ML-DFT-r2SCAN gives Al2SeS2 (I41md) a mean lattice thermal conductivity with one isotope of each element at 300 K by the Boltzmann equation in r2SCAN of 5.3 W/(m K).
ML-r2SCAN+rVV10 predicts that BiOCl (P4/nmm) (at 300 K) has an isotopically pure lattice thermal conductivity of 4.0 W/(m K).
ML-DFT-r2SCAN gives Y2In4O9 (P-3c1) (at 300 K) an isotopically pure lattice thermal conductivity of 8.2 W/(m K).
ML-DFT-r2SCAN gives MgZrTa₂O₈ (No. 15) (temp. 300 K) an isotopically pure lattice thermal conductivity of 5.3 W/(m K).
ML-r2SCAN+rVV10 predicts that Cd4ZnTe2Se3 (R3m) (at 300 K) has an isotopically pure lattice thermal conductivity of 3.3 W/(m K).
ML-r2SCAN+U predicts that MgPO₃ (No. 63) (temp. 300 K) has an isotopically pure lattice thermal conductivity of 11.0 W/(m K).
ML-DFT-r2SCAN gives La₃GaO₆ (No. 148) (temp. 300 K) an isotopically pure lattice thermal conductivity of 3.7 W/(m K).
ML-DFT-r2SCAN predicts that PtAs2 (Imm2) (at 300 K) has an isotopically pure lattice thermal conductivity of 34 W/(m K).
ML-DFT-r2SCAN predicts that Tb4MgGa2Hg4S12 (I-4) (at 300 K) has an isotopically pure lattice thermal conductivity of 0.56 W/(m K).
ML-DFT-r2SCAN gives Cs₂Sb₃Pb₂OF₁₇ (No. 11) (temp. 300 K) an isotopically pure lattice thermal conductivity of 0.45 W/(m K).
ML-r2SCAN+rVV10 gives SrSn₃Se₄ (No. 6) a mean lattice thermal conductivity with one isotope of each element at 300 K by the Boltzmann equation in r2SCAN of 1.06 W/(m K).
ML-DFT-r2SCAN predicts that BaSrTe2O8 (Pbcn) has a mean lattice thermal conductivity with one isotope of each element at 300 K by the Boltzmann equation in r2SCAN of 1.76 W/(m K).
ML-DFT-r2SCAN predicts that Ba₂Gd₂WO₁₀ (No. 13) (temperature: 300) has a mean lattice thermal conductivity with one isotope of each element at 300 K by the Boltzmann equation in r2SCAN of 1.95 W/(m K).
ML-DFT-r2SCAN gives Na4Cd3Cu2Si3Te6S6 (P1) (temperature: 300) a mean lattice thermal conductivity with one isotope of each element at 300 K by the Boltzmann equation in r2SCAN of 0.56 W/(m K).
ML-DFT-r2SCAN predicts that TiSi₃Se₃O₁₄ (No. 2) (temp. 300 K) has an isotopically pure lattice thermal conductivity of 2.30 W/(m K).
ML-r2SCAN+rVV10 gives CdIn₄GaAsS₆ (No. 160) a mean lattice thermal conductivity with one isotope of each element at 300 K by the Boltzmann equation in r2SCAN of 5.6 W/(m K).
ML-r2SCAN+U gives MnAlCrO4 (Imma) (at 300 K) an isotopically pure lattice thermal conductivity of 28.3 W/(m K).
ML-DFT-r2SCAN predicts that Mg₂CaCdS₄ (No. 121) (temperature: 300) has a mean lattice thermal conductivity with one isotope of each element at 300 K by the Boltzmann equation in r2SCAN of 7.2 W/(m K).
ML-r2SCAN+rVV10 gives LaAl₃Te₆ (No. 13) (temp. 300 K) an isotopically pure lattice thermal conductivity of 0.94 W/(m K).
ML-DFT-r2SCAN predicts that RbBa₄Bi₁₂PSe₆O₁₉ (No. 14) has a mean lattice thermal conductivity with one isotope of each element at 300 K by the Boltzmann equation in r2SCAN of 0.60 W/(m K).
ML-r2SCAN+rVV10 predicts that ordered AlSbTe₁.₅S₁.₅ (No. 160) (temp. 300 K) has an isotopically pure lattice thermal conductivity of 1.86 W/(m K).
ML-DFT-r2SCAN predicts that Ag2GaAlS4 (I-4) (at 300 K) has an isotopically pure lattice thermal conductivity of 0.94 W/(m K).
ML-DFT-r2SCAN predicts that ScF3 (Fd-3m) (temperature: 300) has a mean lattice thermal conductivity with one isotope of each element at 300 K by the Boltzmann equation in r2SCAN of 4.3 W/(m K).
ML-DFT-r2SCAN gives MgAl₄GeP₆ (No. 113) (temperature: 300) a mean lattice thermal conductivity with one isotope of each element at 300 K by the Boltzmann equation in r2SCAN of 40 W/(m K).